Machine-learning estimates, not calculations

sinoite (disilicon dinitride oxide), complex formed by a vanadium interstitial defect and an As substitutional on N by ML-HSE06 hybrid DFT → Eb (neutral defects, positive = bound) 0.86 eV
zinc-blende InP (F-43m), sodium in place of one indium atom paired with a Si_In substitution by ML-HSE06 → energy lowering upon pairing, Na_In(-2) + Si_In(+1) → Na_In–Si_In(-1) 0.72 eV
zinc-blende GaAs, single Mg atom replacing Ga immediately neighbouring one Cr atom in an interstitial position by ML-HSE06 → binding energy (positive if they attract) (Mg_Ga(-1) + Cr_i(+1) → Mg_Ga–Cr_i(0)) 0.54 eV
wurtzite ZnO, single O vacancy in the first coordination shell of the Y_Zn substitutional defect by ML-predicted HSE06 → binding energy evaluated at mid-gap -0.81 eV
Hf0.5Zr0.5O2 in hafnia's polar orthorhombic form, with Hf and Zr in alternate (001) planes, nearest-neighbour configuration of the O vacancy and a single Ta atom replacing Zr by ML-predicted HSE06 → pair binding energy (Ta_Zr(-1) + v_O(-1) → Ta_Zr–v_O(-2)) 0.95 eV
beta-Ga2O3 (C2/m), complex of cadmium at a gallium site and tin in place of one gallium atom by estimated HSE06 → energy gain upon Cd_Ga(+1) + Sn_Ga(+1) → Cd_Ga–Sn_Ga(+2) -0.23 eV
monoclinic ZrO2, K at an interstitial site as a nearest neighbour of Nb substituting for Zr by ML-estimated HSE06 → energy released by the reaction Nb_Zr(-1) + K_i(+1) → Nb_Zr–K_i(0) 0.48 eV
β-Si3N4, single Be atom replacing Si next to one Sn atom in place of a host Si atom by estimated HSE06 → binding energy of the -2 complex 0.13 eV
w-AlN, nearest-neighbour pair of a single Se atom replacing N and one Al atom in an interstitial position by surrogate HSE06 → pair binding energy at total charge +2 -0.26 eV
4H-SiC, P on C's site next to Se on C's site by ML-predicted HSE06 → binding energy at E_F = the conduction band's bottom -0.07 eV
rutile SnO2, Sc at a Sn site next to Te substituting for O by ML-estimated HSE06 → fixed-charge binding energy for Sc_Sn(+1) + Te_O(+4) → Sc_Sn–Te_O(+5) 3.78 eV
tetragonal SrTiO3, vacancy left by a missing Sr atom immediately neighbouring substitutional Lu on the Ti site by surrogate HSE06 → complex binding energy with E_F at the conduction band's bottom -0.18 eV
wurtzite GaN (P63mc), nearest-neighbor pair of Y substituting for Ga and P substituting for N by surrogate HSE06 → binding energy for P_N(+1) + Y_Ga(0) + 4 h⁺ → P_N–Y_Ga(+5) 0.24 eV
fluorite CaF2, one C atom in place of a host Ca atom with the Na-on-Ca substitution as its nearest neighbour by surrogate HSE06 → defect-pair binding energy for C_Ca(-4) + Na_Ca(-1) → C_Ca–Na_Ca(-5) -1.09 eV
rhombohedral LaAlO3 (R-3c), germanium substituting for aluminum beside substitutional silver on the aluminum sublattice by ML-HSE06 → energy released by the reaction Ag_Al(0) + Ge_Al(+1) → Ag_Al–Ge_Al(+1) 0.17 eV
Cu2O (Pn-3m), single Ca atom replacing Cu in the first coordination shell of the W-on-Cu substitution by surrogate HSE06 → binding energy (attraction positive) for Ca_Cu(+1) + W_Cu(-1) → Ca_Cu–W_Cu(0) 0.75 eV
bulk 2H-MoS2, P on S's site next to Si on Mo's site by ML-estimated HSE06 → energy lowering upon pairing, P_S(-1) + Si_Mo(0) → P_S–Si_Mo(-1) 0.43 eV
alpha-quartz SiO2, 1NN complex of the O_i defect with a single K interstitial by ML-predicted HSE06 → binding energy (positive if they attract) (K_i(+1) + O_i(0) → K_i–O_i(+1)) 0.35 eV
h-BN (P63/mmc), Cr atom at an interstitial site beside Cu in place of one B atom by surrogate HSE06 → binding energy (attraction positive) for Cu_B(-2) + Cr_i(+1) → Cu_B–Cr_i(-1) 3.46 eV
o-HfO2 (Pca21), nearest-neighbour configuration of one La atom in place of a host Hf atom and one Te atom in place of a host O atom by ML-predicted HSE06 → energy lowering upon pairing, La_Hf(-1) + Te_O(+4) → La_Hf–Te_O(+3) 1.35 eV
α-Al2O3, single Mg atom replacing Al and the Mn interstitial side by side by ML-predicted HSE06 → fixed-charge binding energy (q = +2) 1.71 eV
zinc-blende ZnS (F-43m), Ga substituting for Zn directly beside substitutional Ba on the Zn site by ML-predicted HSE06 → charge-conserving binding energy for Ba_Zn(0) + Ga_Zn(-1) → Ba_Zn–Ga_Zn(-1) 0.2 eV
diamond-cubic Ge, P on Ge's site next to Zn on Ge's site by surrogate HSE06 → binding energy of the -1 complex 0.9 eV
crystalline InGaZnO4, with Ga and Zn ordered in rows, complex of an Al_In substitution and interstitial fluorine by estimated HSE06 → neutral binding energy 0.46 eV